# Surrogate-model predictions

orthorhombic LaCo2Ga3 (No. 63), (100) face | ML-DFT-PBEsol | work function 3.2 eV